Approximate values from a learned model for possibly hypothetical materials (not simulated directly):

[ML-r2SCAN+rVV10] orthorhombic Sc2Sr3P4 (#42), at T = 300 K: isotopically pure lattice thermal conductivity = 2.1 W/(m K)
[ML-r2SCAN] tetragonal AgAl10LiS16 (#120), temperature: 300: lattice contribution to the thermal conductivity at 300 K (directional average, single isotope per element, r2SCAN + BTE) = 4 W/(m K)
[ML-r2SCAN+rVV10] rhombohedral MoFe3Tl2Se8 (#148): lattice contribution to the thermal conductivity at 300 K (directional average, single isotope per element, r2SCAN + BTE) = 0.6 W/(m K)
[ML-r2SCAN+rVV10] monoclinic ZnMnTe2 (#8), at T = 300 K: isotopically pure lattice thermal conductivity = 8 W/(m K)
[ML-r2SCAN] NiAuF5 (Cmm2): lattice contribution to the thermal conductivity at 300 K (directional average, single isotope per element, r2SCAN + BTE) = 2.6 W/(m K)
[ML-r2SCAN] trigonal HgCd3Te4 (#164), at T = 300 K: isotopically pure lattice thermal conductivity = 0.9 W/(m K)
[ML-r2SCAN] tetragonal ReSc2O5 (#87), at T = 300 K: isotopically pure lattice thermal conductivity = 7 W/(m K)
[ML-r2SCAN] monoclinic C3H4N4O (#14), temperature: 300: lattice contribution to the thermal conductivity at 300 K (directional average, single isotope per element, r2SCAN + BTE) = 2.4 W/(m K)
[ML-r2SCAN] monoclinic GaCuCs2At6 (#8), at T = 300 K: isotopically pure lattice thermal conductivity = 0.24 W/(m K)
[ML-r2SCAN+rVV10] monoclinic HgMg7BaTe6Se3 (#3): lattice contribution to the thermal conductivity at 300 K (directional average, single isotope per element, r2SCAN + BTE) = 0.9 W/(m K)
[ML-r2SCAN+rVV10] trigonal strontium dibromide (#164): lattice contribution to the thermal conductivity at 300 K (directional average, single isotope per element, r2SCAN + BTE) = 2.1 W/(m K)
[ML-r2SCAN+rVV10] tetragonal TiAg2Cs2S4 (#132), at T = 300 K: isotopically pure lattice thermal conductivity = 1.0 W/(m K)
[ML-r2SCAN+rVV10] Y3Sb5Se12 (P-1), at 300 K: isotopically pure lattice thermal conductivity = 1.0 W/(m K)
[ML-r2SCAN] monoclinic Ga3CuP2Se2 (#5), at T = 300 K: isotopically pure lattice thermal conductivity = 14 W/(m K)
[ML-r2SCAN] Sr2SnS5 (P21212), temperature: 300: lattice contribution to the thermal conductivity at 300 K (directional average, single isotope per element, r2SCAN + BTE) = 1.1 W/(m K)
[ML-r2SCAN] natroxalate (sodium ethanedioate): lattice contribution to the thermal conductivity at 300 K (directional average, single isotope per element, r2SCAN + BTE) = 1.7 W/(m K)
[ML-r2SCAN] tetragonal NbCoO4 (#109), at T = 300 K: isotopically pure lattice thermal conductivity = 10 W/(m K)
[ML-r2SCAN+rVV10] AlRhSe3 (Pnma): lattice contribution to the thermal conductivity at 300 K (directional average, single isotope per element, r2SCAN + BTE) = 15 W/(m K)
[ML-r2SCAN] C15H21BrO (R3m), at 300 K: isotopically pure lattice thermal conductivity = 1.3 W/(m K)
[ML-r2SCAN+U] NiPdO3 (I-42d), at 300 K: isotopically pure lattice thermal conductivity = 30 W/(m K)
[ML-r2SCAN] monoclinic Al6Li6Ba2Se9S19 (#5): lattice contribution to the thermal conductivity at 300 K (directional average, single isotope per element, r2SCAN + BTE) = 0.7 W/(m K)
[ML-r2SCAN+rVV10] monoclinic MgBaLi2Te3 (#12): lattice contribution to the thermal conductivity at 300 K (directional average, single isotope per element, r2SCAN + BTE) = 1.3 W/(m K)
[ML-r2SCAN] orthorhombic SrRuO5 (#44), at T = 300 K: isotopically pure lattice thermal conductivity = 1.5 W/(m K)
[ML-r2SCAN] triclinic NaCO5Ta (#2), at T = 300 K: isotopically pure lattice thermal conductivity = 2.2 W/(m K)
[ML-r2SCAN+rVV10] Cs3AsS3 (R3m): lattice contribution to the thermal conductivity at 300 K (directional average, single isotope per element, r2SCAN + BTE) = 0.4 W/(m K)
[ML-r2SCAN] bütschliite K2CaC2O6, at T = 300 K: isotopically pure lattice thermal conductivity = 1.4 W/(m K)
[ML-r2SCAN] monoclinic SnBi2BaS6 (#11), at T = 300 K: isotopically pure lattice thermal conductivity = 1.2 W/(m K)
[ML-r2SCAN] rhombohedral YSiTe3 (#148), at T = 300 K: isotopically pure lattice thermal conductivity = 3.1 W/(m K)
[ML-r2SCAN] tetragonal CsBa2O2F2 (#139), at T = 300 K: isotopically pure lattice thermal conductivity = 1.8 W/(m K)
[ML-r2SCAN+rVV10] AgGa3As2Te2 (P-4m2): lattice contribution to the thermal conductivity at 300 K (directional average, single isotope per element, r2SCAN + BTE) = 2.6 W/(m K)
[ML-r2SCAN+U] Ca2HfSnO6 (R3), at 300 K: isotopically pure lattice thermal conductivity = 8 W/(m K)
[ML-r2SCAN] cubic VKN2 (#227), temperature: 300: lattice contribution to the thermal conductivity at 300 K (directional average, single isotope per element, r2SCAN + BTE) = 7 W/(m K)